# Values estimated by a neural network for materials that may not exist (not simulated directly)

Calculations on Gd$_2$Sc$_2$C$_3$ [Cmmm] with ML-r2SCAN yield a bulk modulus of 95 GPa.

With ML-r2SCAN, we obtain for Yb3Ag2Te15 [Pbam] a bulk modulus of 30 GPa.

Calculations on MgSnSi$_2$O$_6$ [C2/c] with ML-HSE06 yield a predicted bandgap energy of 4.2 eV.

With ML-r²SCAN with HSE06 band edges, we obtain for CoSi on AlGaN2(0001) (remark: this method failed a lab check) an electron Schottky barrier of 1.7 eV.

With ML-r2SCAN, we obtain for La$_3$Cr$_3$Ru$_2$SeS$_{12}$ [P2$_1$] a valence-band hole effective mass of 2.7 m0.

With ML-HSE06, we obtain for ordered Mg$_{1.5}$Cd$_{1.5}$AlBiO$_6$ [Cm] a predicted bandgap energy of 2.7 eV.

With ML-r2SCAN, we obtain for Li3CdSbO5 [P-1] a valence-band hole effective mass of 3.0 m0.

Calculations on Si$_{0.68}$Al$_{0.32}$O$_{1.503}$N$_{0.225}$ glass with ML-r²SCAN+rVV10 (remark: a learned potential made the glass) yield an E-modulus of 102 GPa.

Calculations on ScNbVSn [Pbca] with ML-r2SCAN yield a ΔE$_f$ of -0.3 eV/atom.

With ML-HSE06, we obtain for the (01-12) surface of ScInW$_2$O$_8$ [P-3m1] (from the bulk band edges) a VBM depth below vacuum of 7.5 eV.

With ML-r²SCAN+rVV10, we obtain for LuCl$_2$ in bilayer form (remark: this method failed a lab check) a work of adhesion of 0.20 J m⁻².

With ML-r²SCAN+rVV10 with HSE06 band edges, we obtain for Fm-3m Ni(100) on Ia-3 In2O3(110) (remark: this method failed a lab check) an electron Schottky barrier of -0.2 eV.

With ML-r2SCAN, we obtain for KRh4Ga5 [P4/nmm] a predicted bandgap energy of 0.0 eV.

With ML-r²SCAN+rVV10 with HSE06 band edges, we obtain for the rhombohedral calcium cyanamide (01-12)/rhombohedral iron borate (10-14) interface a valence band offset (CaCN$_2$ relative to FeBO$_3$) of 1.7 eV.

Calculations on the (10-10) surface of Nb2Mg3Al [P31] with ML-r2SCAN yield an E$_{surf}$ of 1.4 J m⁻².

With ML-r2SCAN, we obtain for the a-SiO$_2$/a-HfO$_2$ heterostructure with a ternary oxide interlayer of 50 cation% Nd and 50 cation% W (remark: a learned potential made the glass; this method failed a lab check; the HfO2 is largely crystalline) a V$_t$ shift of -0.35 V.

With ML-r2SCAN, we obtain for Si/Co site exchange in Co$_2$BeSi [Fm-3m] (charge: 0) an antisite pair formation energy (nearby sites) of 3.2 eV.

Calculations on CaInTiN$_3$ [P2$_1$] with ML-r2SCAN yield an isotopically pure average lattice thermal conductivity at 300 K (r2SCAN, BTE) of 12 W/(m·K).

Calculations on Pm-3m ZrRh3(111) on P-3m1 BaMg2As2(0001) with ML-r²SCAN+rVV10 (remark: this method failed a lab check) yield an interfacial work of separation of 2.2 J m⁻².

With ML-r²SCAN+rVV10, we obtain for 56WO$_3$–44MgO glass (mol%) (remark: a learned potential made the glass) a gravimetric density of 5.4 g/cm^3.

With ML-r2SCAN, we obtain for the (101) surface of HoRh2Si2 [I4/mmm] a vacuum work function of 3.6 eV.

With ML-r2SCAN, we obtain for the (01-15) surface of Hf$_3$AuC$_2$N$_2$ [R-3m] a vacuum work function of 3.7 eV.

Calculations on Ni replacing B ($\mathrm{Ni_{B}}$) in BAs (boron monoarsenide) [F-43m] (under the most favorable growth conditions for the defect) with ML-r²SCAN with HSE06 band edges (remark: further charges may be stable) yield a formation energy with the Fermi level at midgap of 2.2 eV.

With ML-r²SCAN+rVV10, we obtain for rhombohedral scandium chloride (0001) on top of tetragonal TiGa$_3$(101) (remark: this method failed a lab check) an interfacial work of separation of 0.3 J m⁻².